According to ML-r²SCAN+rVV10 with HSE06 band edges, rhombohedral RbLuS₂(0001)/rhombohedral RbErS₂(101̄1) (remark: 4f levels left out) has a conduction band offset ΔE_c (positive if lower in RbErS₂) of 1.85 eV.

At the ML-r²SCAN+rVV10 with HSE06 band edges level, C2/c LaNbO4(22-1) on P-3m1 Pd3P2S8(0001) shows a conduction band offset ΔE_c (positive if lower in Pd₃P₂S₈) of 2.38 eV.

At the ML-r²SCAN+rVV10 with HSE06 band edges level, rhombohedral antimony telluride (0001)/cubic lanthanum oxide (110) shows a conduction band offset ΔE_c (positive if lower in La₂O₃) of -3.63 eV.

According to ML-r²SCAN+rVV10 with HSE06 band edges, antifluorite sodium oxide (111)/cubic pyrochlore calcium pyrotantalate (100) has a conduction band offset ΔE_c (positive if lower in Ca₂Ta₂O₇) of 0.37 eV.